A fitted model's guesses for real and hypothetical materials (not simulated directly).

Task: estimate the ML-r2SCAN+rVV10 with HSE06 band edges result for monolayer ZrSe2 on TiTe2 (remark: this method failed a lab check).
Answer: n-type Schottky barrier height 0.26 eV

Task: estimate the ML-r2SCAN+rVV10 with HSE06 band edges result for 1L-WSe2/NbS2 (remark: this method failed a lab check).
Answer: n-type Schottky barrier height 1.92 eV

Q: What does ML-r2SCAN+rVV10 with HSE06 band edges give for monolayer BiOI on RuAl(110) (remark: this method failed a lab check)?
A: The n-type Schottky barrier height is -0.47 eV.

Q: What does ML-r2SCAN+rVV10 with HSE06 band edges give for 1L-SnSe/Tl(0001) (remark: this method failed a lab check)?
A: The n-type Schottky barrier height is 0.46 eV.

Q: What does ML-r2SCAN+rVV10 with HSE06 band edges give for monolayer Bi2Te3 on Co(10-10) (remark: this method failed a lab check)?
A: The n-type Schottky barrier height is -0.70 eV.

Task: estimate the ML-r2SCAN+rVV10 with HSE06 band edges result for 1L-ZrNCl/Pb(110) (remark: this method failed a lab check).
Answer: n-type Schottky barrier height 0.13 eV

Q: What does ML-r2SCAN+rVV10 with HSE06 band edges give for 1L-antimonene/ZrSiS (remark: this method failed a lab check)?
A: The n-type Schottky barrier height is 1.28 eV.

Task: estimate the ML-r2SCAN+rVV10 with HSE06 band edges result for 1L-ZrS2/Ir(110) (remark: this method failed a lab check).
Answer: n-type Schottky barrier height 0.69 eV

Task: estimate the ML-r2SCAN+rVV10 with HSE06 band edges result for monolayer GaTe on Rh(111) (remark: this method failed a lab check).
Answer: n-type Schottky barrier height 0.87 eV

Q: What does ML-r2SCAN+rVV10 with HSE06 band edges give for 1L-SnS2/Ni(100) (remark: this method failed a lab check)?
A: The n-type Schottky barrier height is 0.65 eV.

Q: What does ML-r2SCAN+rVV10 with HSE06 band edges give for 1L-MoSi2N4/Al(111) (remark: this method failed a lab check)?
A: The n-type Schottky barrier height is 0.24 eV.

Q: What does ML-r2SCAN+rVV10 with HSE06 band edges give for 1L-MoS2/NiTe2 (remark: this method failed a lab check)?
A: The n-type Schottky barrier height is 0.54 eV.

Q: What does ML-r2SCAN+rVV10 with HSE06 band edges give for 1L-Bi2Se3/ZrC(100) (remark: this method failed a lab check)?
A: The n-type Schottky barrier height is -0.85 eV.

Q: What does ML-r2SCAN+rVV10 with HSE06 band edges give for monolayer HfSe2 on ZrC(100) (remark: this method failed a lab check)?
A: The n-type Schottky barrier height is 0.17 eV.

Task: estimate the ML-r2SCAN+rVV10 with HSE06 band edges result for 1L-GaS/As(0001) (remark: this method failed a lab check).
Answer: n-type Schottky barrier height 0.76 eV

Q: What does ML-r2SCAN+rVV10 with HSE06 band edges give for 1L-Bi2Te3/Bi(01-12) (remark: this method failed a lab check)?
A: The n-type Schottky barrier height is -0.65 eV.

Q: What does ML-r2SCAN+rVV10 with HSE06 band edges give for monolayer α-In2Se3 (tetrahedral In down) on Cd(0001) (remark: this method failed a lab check)?
A: The n-type Schottky barrier height is 0.08 eV.

Task: estimate the ML-r2SCAN+rVV10 with HSE06 band edges result for monolayer MoSi2N4 on IrO2(110) (remark: this method failed a lab check).
Answer: n-type Schottky barrier height 1.63 eV

Q: What does ML-r2SCAN+rVV10 with HSE06 band edges give for 1L-HfS2/Ag(111) (remark: this method failed a lab check)?
A: The n-type Schottky barrier height is 0.24 eV.

Q: What does ML-r2SCAN+rVV10 with HSE06 band edges give for monolayer h-BN on Pd(100) (remark: this method failed a lab check)?
A: The n-type Schottky barrier height is 2.88 eV.

Task: estimate the ML-r2SCAN+rVV10 with HSE06 band edges result for 1L-SnS2/RuAl(110) (remark: this method failed a lab check).
Answer: n-type Schottky barrier height 0.77 eV

Task: estimate the ML-r2SCAN+rVV10 with HSE06 band edges result for 1L-MoTe2/VN(100) (remark: this method failed a lab check).
Answer: n-type Schottky barrier height 0.30 eV

Task: estimate the ML-r2SCAN+rVV10 with HSE06 band edges result for 1L-PtTe2/Ru(11-20) (remark: this method failed a lab check).
Answer: n-type Schottky barrier height 1.21 eV

Task: estimate the ML-r2SCAN+rVV10 with HSE06 band edges result for 1L-WSi2N4/HfN(100) (remark: this method failed a lab check).
Answer: n-type Schottky barrier height -0.02 eV